| Crystal | Symmetry | System | Method | Defect formation enthalpy ΔHf [eV] |
|---|---|---|---|---|
| W-Zr compound WZr2 | I4/mmm | v_{W}^0 center, at the W-rich extreme | ML-DFT (r2SCAN) | 1.98 |
| LiGaOS | P21/c | neutral Li vacancy, Li-rich | ML-DFT (r2SCAN) | 4.53 |
| Co9Cu6Ge5 | C2 | neutral Co vacancy, Co-rich | ML-DFT (r2SCAN) | 0.12 |
| Mn3Ta2O8 (manganese tantalum oxide) | I41/a | v_{O}^0 center, at the O-rich extreme | ML-DFT-PBEsol | 5.42 |